Approximate values from a learned model for known or invented materials (not first-principles results)

interface between La5Si3 and O-terminated diamond(001) | ML-r2SCAN | interfacial energy per unit area (γ_int) -5.09 J/m^2
CaZn2F6 [Pbcn, #60] | ML-r2SCAN | bulk modulus K 89 GPa
ML SnSe on a Mg(10-10) electrode | ML-r²SCAN+rVV10 | Wad (unrelaxed) 0.76 J/m^2
amorphous Si73Al27 oxynitride with 59% N | ML-r²SCAN+rVV10 (remark: a learned potential made the glass) | volumetric mass density 2.92 g/cc